Estimates for ideal, clean interfaces

L21 Co2FeSi (110) on cubic ScAuSn (110) by ML-predicted r²SCAN+rVV10 (remark: this method failed a lab check: work of separation) -> work of separation 2.89 J/m^2
Cu3Au-type HfIr3 (111) on orthorhombic Cu2SnTe3 (121) by ML-predicted r²SCAN+rVV10 -> work of separation 2.69 J/m^2
CsCl-type ErMg (111) on CrB-type NiB (010) by ML-predicted r²SCAN+rVV10 -> work of separation 3.02 J/m^2
tetragonal TiAl3 (001) on Cu3Au-type NbIr3 (110) by ML-predicted r²SCAN+rVV10 -> work of separation 5.36 J/m^2